Machine-learning estimates, not calculations

Formula	Space group	Case	Theory	Remark	Result
alpha-Ge	-	S(Ge)–Te(Ge) pair	ML-predicted HSE06	-	binding energy (positive if they attract) (S_Ge(0) + Te_Ge(+2) → S_Ge–Te_Ge(+2)) 1.47 eV
HfSiO4	I41/amd	Ta on Hf's site next to interstitial Cu	ML-predicted HSE06	-	binding energy (positive if they attract) (Ta_Hf(-2) + Cu_i(-1) → Ta_Hf–Cu_i(-3)) 1.29 eV
zircon (ZrSiO4)	-	C(Zr)–Zn(Zr) pair	surrogate HSE06	shallow levels aren't counted	transition level above valence band (-2/-4) 5.22 eV
β-Ga2O3	C2/m	Ni interstitial migration, net charge 0	ML-estimated r²SCAN	-	migration barrier 0.37 eV
HfZrO4	Pc	Na(Hf)–W(Zr) pair, an ordered alloy	ML-predicted HSE06	-	binding energy (positive if they attract) (Na_Hf(-3) + W_Zr(-3) → Na_Hf–W_Zr(-6)) -0.98 eV
zincblende GaSb	F-43m	C interstitial migration, doubly negative	ML-estimated r²SCAN	-	migration barrier 0.8 eV
rutile GeO2	P4_2/mnm	C(i)–H(i) pair	ML-estimated HSE06	shallow levels aren't counted	transition level above valence band (+2/+1) 1.84 eV
α-quartz SiO2	-	Al(Si)–N(O) pair	ML-predicted HSE06	-	binding energy (positive if they attract) (Al_Si(-1) + N_O(0) → Al_Si–N_O(-1)) -0.15 eV
monoclinic ZrO2	P2_1/c	Fe–vacancy pair moving on the Zr sublattice, net charge 0	ML-estimated HSE06	-	migration barrier 3.1 eV
zincblende InP	F-43m	Na–vacancy pair moving on the In sublattice, net charge -5	ML-r²SCAN	-	migration barrier 1.72 eV
c-In2O3	-	Cl(i)–O(i) pair	surrogate HSE06	shallow levels aren't counted	transition level above valence band (+2/+1) 0.56 eV
fluorite CaF2	-	Ga(Ca)–Ge(Ca) pair	ML-HSE06	shallow levels aren't counted	transition level above valence band (+3/+1) 4.42 eV